Compound, Space group, Method, Remark, Result
NiSi on 4H-SiC(0001), -, ML-r²SCAN, -, interface energy 1.94 J/m²
As2O3S6Sc4, "Pm, no. 6", ML-r²SCAN, -, hole mass 0.96 m_e
amorphous SiO2/HfO2 with a dipole layer of Bi oxide (10.9×10¹⁴ cations/cm²), -, ML-r²SCAN, a learned potential made the glass; this method failed a lab check; the HfO2 is largely crystalline, threshold shift -0.719 V
(211)-oriented CaGe2Pd4 surface, "P42/mnm, no. 136", ML-r²SCAN, -, work function 4.16 eV